{"formula": "CuAu(101) on IrSi(010) (MnP structure)", "xc": "ML-r²SCAN+rVV10", "remark": "this method failed a lab check", "work of separation W_sep [J/m^2]": 2.94}
{"formula": "AgMg(110) on top of GaPO₄(011̄2) (berlinite type)", "xc": "ML-r²SCAN+rVV10", "remark": "this method failed a lab check", "work of separation W_sep [J/m^2]": 1.35}
{"formula": "Ni(111) on top of SrO(110) (rock salt type)", "xc": "ML-r²SCAN+rVV10", "remark": "this method failed a lab check", "work of separation W_sep [J/m^2]": 1.50}
{"formula": "Zn(0001) on top of Al-terminated Nb₂AlC(0001) (211 MAX type)", "xc": "ML-r²SCAN+rVV10", "remark": "this method failed a lab check", "work of separation W_sep [J/m^2]": 2.03}
{"formula": "Sc(0001) on N-ended Ta2N(11−21) (ε-Fe2N structure)", "xc": "ML-r²SCAN+rVV10", "remark": "this method failed a lab check", "work of separation W_sep [J/m^2]": 3.85}
{"formula": "Al₃Sc(111) on top of Mo-terminated SrMoO₃(001) (cubic perovskite type)", "xc": "ML-r²SCAN+rVV10", "remark": "this method failed a lab check", "work of separation W_sep [J/m^2]": 2.12}
{"formula": "Pb(111) on top of TaN-terminated TaN(101̄1) (tungsten carbide structure)", "xc": "ML-r²SCAN+rVV10", "remark": "this method failed a lab check", "work of separation W_sep [J/m^2]": 1.53}
{"formula": "CuZn(110) on top of Pt₂Si(101) (ThH2 type)", "xc": "ML-r²SCAN+rVV10", "remark": "this method failed a lab check", "work of separation W_sep [J/m^2]": 2.73}
{"formula": "Ag(001) on top of MgWO₄(1̄11) (wolframite type)", "xc": "ML-r²SCAN+rVV10", "remark": "this method failed a lab check", "work of separation W_sep [J/m^2]": 0.59}
{"formula": "Ce(001) on top of Si-terminated Mo₅Si₃(110) (W5Si3 type)", "xc": "ML-r²SCAN+rVV10", "remark": "this method failed a lab check", "work of separation W_sep [J/m^2]": 3.07}
{"formula": "Mg(0001) on top of CaMoO₄(001) (scheelite type)", "xc": "ML-r²SCAN+rVV10", "remark": "this method failed a lab check", "work of separation W_sep [J/m^2]": 0.88}
{"formula": "Ag(111) on B-ended ScB2(0001) (aluminium diboride structure)", "xc": "ML-r²SCAN+rVV10", "remark": "this method failed a lab check", "work of separation W_sep [J/m^2]": 2.90}
{"formula": "Ta(110) on top of NaCl(110) (rock salt type)", "xc": "ML-r²SCAN+rVV10", "remark": "this method failed a lab check", "work of separation W_sep [J/m^2]": 0.67}
{"formula": "Ir(001) on top of YPO₄(100) (zircon type)", "xc": "ML-r²SCAN+rVV10", "remark": "this method failed a lab check", "work of separation W_sep [J/m^2]": 1.02}
{"formula": "Li(110) on ZrO2(101) (tetragonal zirconia structure)", "xc": "ML-r²SCAN+rVV10", "remark": "this method failed a lab check", "work of separation W_sep [J/m^2]": 1.19}
{"formula": "Pd(111) on top of HfGeO₄(001) (scheelite type)", "xc": "ML-r²SCAN+rVV10", "remark": "this method failed a lab check", "work of separation W_sep [J/m^2]": 1.07}
{"formula": "Au(001) on top of LaInO₃(010) (orthorhombic perovskite type)", "xc": "ML-r²SCAN+rVV10", "remark": "this method failed a lab check", "work of separation W_sep [J/m^2]": 1.57}
{"formula": "W(110) on WO3(−101) (monoclinic tungsten trioxide structure)", "xc": "ML-r²SCAN+rVV10", "remark": "this method failed a lab check", "work of separation W_sep [J/m^2]": 1.60}
{"formula": "CuAu(101) on top of LaPO₄(010) (monazite type)", "xc": "ML-r²SCAN+rVV10", "remark": "this method failed a lab check", "work of separation W_sep [J/m^2]": 0.56}
{"formula": "Ca(111) on top of Si₂N₂O(010) (sinoite type)", "xc": "ML-r²SCAN+rVV10", "remark": "this method failed a lab check", "work of separation W_sep [J/m^2]": 2.56}
{"formula": "Al₃Sc(111) on top of VC(001) (rock salt type)", "xc": "ML-r²SCAN+rVV10", "remark": "this method failed a lab check", "work of separation W_sep [J/m^2]": 2.09}
{"formula": "Pt(111) on Ti2N(110) (anti-rutile structure)", "xc": "ML-r²SCAN+rVV10", "remark": "this method failed a lab check", "work of separation W_sep [J/m^2]": 4.79}
{"formula": "Na(110) on top of YTaO₄(1̄11) (M′-fergusonite type)", "xc": "ML-r²SCAN+rVV10", "remark": "this method failed a lab check", "work of separation W_sep [J/m^2]": 0.53}
{"formula": "CuZn(110) on top of Mg₂SiO₄(100) (olivine type)", "xc": "ML-r²SCAN+rVV10", "remark": "this method failed a lab check", "work of separation W_sep [J/m^2]": 0.88}